Learned estimates of DFT results for possibly hypothetical materials (not first-principles results):

We ran ML-r²SCAN+rVV10 on barium scandium indium selenide (Ba₂ScInSe₅) [Cmc2₁] and found that its conduction-band density-of-states effective mass is 0.39 mₑ.

We ran ML-r2SCAN on BaPr2BeSe5 [P4/mcc] and found that its conduction-band density-of-states effective mass is 0.51 mₑ.

We ran ML-r2SCAN on cadmium actinium technetium nitride (CdAcTcN₄) [P2₁/m] and found that its conduction-band density-of-states effective mass is 2.10 mₑ.

We ran ML-r²SCAN+U on Ba₂SrCoFe₂F₁₄ [C2/c] and found that its conduction-band density-of-states effective mass is 24.4 mₑ.

We ran ML-r2SCAN on SrYF5 [P4/mmm] and found that its conduction-band density-of-states effective mass is 1.08 mₑ.

When barium neodymium indium oxide (BaNdInO₄) [P2₁/c] is calculated with ML-r2SCAN, the conduction-band density-of-states effective mass is 0.41 mₑ.

When Rb₂(SH)I [P2₁/m] is calculated with ML-r²SCAN+rVV10, the conduction-band density-of-states effective mass is 0.39 mₑ.

When ZnGe₄N₆ [Pnma] is calculated with ML-r²SCAN+rVV10, the conduction-band density-of-states effective mass is 0.251 mₑ.

We ran ML-r2SCAN on Ni₂SiO₆ [P3̄1m] and found that its conduction-band density-of-states effective mass is 3.3 mₑ.

We ran ML-r²SCAN+U on K6Mg2Mn3SnF26 [C2/m] and found that its conduction-band density-of-states effective mass is 12.1 mₑ.

When Li₄Cd₂Ag₄HI₁₅ [P1̄] is calculated with ML-r²SCAN+rVV10, the conduction-band density-of-states effective mass is 2.55 mₑ.

When lanthanum indium bismuth oxide (La₁₀InBi₅O₂₄) [Pm] is calculated with ML-r2SCAN, the conduction-band density-of-states effective mass is 1.59 mₑ.

When cesium terbium fluoride (Cs₃TbF₆) [Fm3̄m] is calculated with ML-r2SCAN, the conduction-band density-of-states effective mass is 0.51 mₑ.

When Na₂Sn(SO₄)₂ [R3̄m] is calculated with ML-r2SCAN, the conduction-band density-of-states effective mass is 2.54 mₑ.

When MgHgMnTe3 [P3m1] is calculated with ML-r²SCAN+rVV10, the conduction-band density-of-states effective mass is 0.51 mₑ.

We ran ML-r2SCAN on barium vanadium nitride (Ba₂VN₃) [C2/c] and found that its conduction-band density-of-states effective mass is 1.34 mₑ.

We ran ML-r2SCAN on Ag₂TeO₄ [Fddd] and found that its conduction-band density-of-states effective mass is 0.32 mₑ.

When PaTl₂AgTe₂Se₂ [C2/m] is calculated with ML-r²SCAN+rVV10, the conduction-band density-of-states effective mass is 10.4 mₑ.

We ran ML-r2SCAN on lanthanum nickel tin sulfide (La₂NiSnS₆) [P2₁/c] and found that its conduction-band density-of-states effective mass is 2.51 mₑ.

We ran ML-r²SCAN+U on MnPtSO6 [Cm] and found that its conduction-band density-of-states effective mass is 5.7 mₑ.

When SrB₂H₆ [R3m] is calculated with ML-r²SCAN+rVV10, the conduction-band density-of-states effective mass is 1.82 mₑ.

We ran ML-r²SCAN+rVV10 on Y₂HfGeTe₆ [C2/m] and found that its conduction-band density-of-states effective mass is 1.05 mₑ.

When barium lanthanum selenide (BaLa₂Se₄) [Pnma] is calculated with ML-r²SCAN+rVV10, the conduction-band density-of-states effective mass is 0.66 mₑ.

We ran ML-r2SCAN on BaLi3Mg3Re4N12 [P-1] and found that its conduction-band density-of-states effective mass is 3.7 mₑ.